Co9GaPd2Zr12 (#65) by ML-r2SCAN meta-GGA -> mean atomic volume 17.0 A^3/atom
FNaNiO4S (#12) by ML-r2SCAN and HSE06 -> total infrared absorption intensity 3835 km/mol